# Approximate values from a learned model for real and hypothetical materials

ML-r2SCAN+rVV10 run on Si-Zn-W-O glass (cation ratio Si:Zn:W = 47:40:13) (remark: a learned potential made the glass) finished: elastic modulus = 60 GPa
ML-r2SCAN+rVV10 run on ZTO glass (Zn:Sn = 90:10) (remark: a learned potential made the glass) finished: elastic modulus = 96 GPa
ML-r2SCAN+rVV10 run on amorphous Si91Nb9 oxide (remark: a learned potential made the glass) finished: elastic modulus = 64 GPa
ML-r2SCAN+rVV10 run on lanthanum-nitrogen glass (69 at.% La and 31 at.% N, mass density 2.512 g cm⁻³) (remark: a learned potential made the glass) finished: elastic modulus = 56 GPa
ML-r2SCAN+rVV10 run on Zr-Si-Al-O glass (cation ratio Zr:Si:Al = 47:35:18) (remark: a learned potential made the glass) finished: elastic modulus = 105 GPa
ML-r2SCAN+rVV10 run on Si16.7Zr13.6La8.5O37.4N23.9 glass (remark: a learned potential made the glass) finished: elastic modulus = 115 GPa
ML-r²SCAN run on amorphous Zr32Ta36Ca17Ti15 (remark: a learned potential made the glass; the modulus is about 15% above a fully relaxed glass's) finished: elastic modulus = 56 GPa
ML-r2SCAN+rVV10 run on antimony-tellurium-selenium glass (27 at.% Sb, 39 at.% Te and 34 at.% Se) (remark: a learned potential made the glass) finished: elastic modulus = 20.1 GPa
ML-r2SCAN+rVV10 run on amorphous Al49Ni36Pb15 oxide (remark: a learned potential made the glass) finished: elastic modulus = 91 GPa
ML-r2SCAN+rVV10 run on amorphous Pb77Nb23 oxide (remark: a learned potential made the glass) finished: elastic modulus = 33.1 GPa
ML-r2SCAN+rVV10 run on Si23.1Ca22.2O27.4N27.4 glass (remark: a learned potential made the glass) finished: elastic modulus = 109 GPa
ML-r2SCAN+rVV10 run on amorphous Ga56Sn39Al5 oxide (remark: a learned potential made the glass) finished: elastic modulus = 130 GPa
ML-r2SCAN+rVV10 run on Pb-Al-La-O glass (cation ratio Pb:Al:La = 50:26:24) (remark: a learned potential made the glass) finished: elastic modulus = 47.5 GPa
ML-r2SCAN+rVV10 run on (Ti0.72Zr0.28)O2 glass (remark: a learned potential made the glass) finished: elastic modulus = 129 GPa
ML-r2SCAN+rVV10 run on Si-Al-Zr-B-O glass (cation ratio Si:Al:Zr:B = 71:11:10:8) (remark: a learned potential made the glass) finished: elastic modulus = 65 GPa
ML-r2SCAN+rVV10 run on amorphous Si72Y12C16 at 2.551 g/cm³ (remark: a learned potential made the glass) finished: elastic modulus = 133 GPa